# Approximate values from a learned model for known or invented materials

amorphous SiO₂/HfO₂ interface modified by an oxide layer of 75 at.% Al and 25 at.% C on a cation basis; ML-DFT (r2SCAN) (remark: a learned potential made the glass; this method failed a lab check; the HfO2 is largely crystalline); threshold voltage shift ΔVth: 0.085 V
amorphous SiO₂/HfO₂ interface modified by an oxide layer of 75 at.% Ho and 25 at.% Mg on a cation basis; ML-DFT (r2SCAN) (remark: a learned potential made the glass; this method failed a lab check; the HfO2 is largely crystalline); threshold voltage shift ΔVth: -0.348 V
amorphous SiO2/HfO2 with an oxide layer of 75% Mg and 25% In; ML-DFT (r2SCAN) (remark: a learned potential made the glass; this method failed a lab check; the HfO2 is largely crystalline); threshold voltage shift ΔVth: -0.320 V
amorphous SiO₂/HfO₂ interface modified by an oxide layer of 75 at.% Ti and 25 at.% Sn on a cation basis; ML-DFT (r2SCAN) (remark: a learned potential made the glass; this method failed a lab check; the HfO2 is largely crystalline); threshold voltage shift ΔVth: -0.130 V
amorphous SiO₂/HfO₂ interface modified by an oxide layer of 50 at.% Lu and 50 at.% Ta on a cation basis; ML-DFT (r2SCAN) (remark: a learned potential made the glass; this method failed a lab check; the HfO2 is largely crystalline); threshold voltage shift ΔVth: -0.075 V
amorphous SiO2/HfO2 with an oxide layer of 75% Na and 25% Cs; ML-DFT (r2SCAN) (remark: a learned potential made the glass; this method failed a lab check; the HfO2 is largely crystalline); threshold voltage shift ΔVth: -1.917 V
amorphous SiO₂/HfO₂ interface modified by an oxide layer of 75 at.% Li and 25 at.% Eu on a cation basis; ML-DFT (r2SCAN) (remark: a learned potential made the glass; this method failed a lab check; the HfO2 is largely crystalline); threshold voltage shift ΔVth: -0.770 V
amorphous SiO2/HfO2 with an oxide layer of 50% Bi and 50% Nb; ML-DFT (r2SCAN) (remark: a learned potential made the glass; this method failed a lab check; the HfO2 is largely crystalline); threshold voltage shift ΔVth: -0.432 V